Si-Al-Y-O-N glass (cation ratio Si:Al:Y = 72:18:10, N/(N+O) = 0.11) was studied in ML-r2SCAN (remark: a learned potential made the glass), where its energy of formation equals -2.78 eV atom⁻¹.
Within ML-r2SCAN, the Co–AlGaSb2(110) interface is found to have an interfacial energy of 1.51 J/m².
Within ML-r2SCAN, ordered Ba0.75Ca2.25N2 in Pmna is found to have a hole effective mass of 4.3 mₑ.
Cu3NbTe3S in R3m was studied in ML-r2SCAN+rVV10 (remark: without LO-TO splitting), where its ω_max(Γ) equals 402 cm-1.
Within ML-r2SCAN, AlZn8Ge7Pt40 in P63/m is found to have an elastic shear modulus of 65 GPa.
YMnPdSn in Pmmm was studied in ML-r2SCAN, where its elastic shear modulus equals 37.5 GPa.
AlH3 in Pm-3n was studied in ML-r2SCAN, where its hole effective mass equals 0.76 mₑ.
Within ML-r2SCAN+rVV10, Ag(111) in contact with VSi2(11−21) (remark: this method failed a lab check) is found to have a work of separation W_sep of 2.06 J/m².
LaY2TiSeO5 in C2/m was studied in ML-GW (G0W0 from r2SCAN), where its predicted electronic band gap equals 1.44 eV.
Within ML-r2SCAN, the (0001) surface of Sc14Ga4Cu13Pt6 in P-3 is found to have an electron work function of 3.79 eV.
Within ML-r2SCAN+rVV10, KBaScCl6 in P-31c is found to have a ΔHf of -2.61 eV atom⁻¹.
Within ML-r2SCAN+rVV10 with HSE06 band edges, S_{As} in CsBe4As3 in P1 (remark: further charges may be stable) is found to have a (+1/0) CTL above the VBM of 1.41 eV.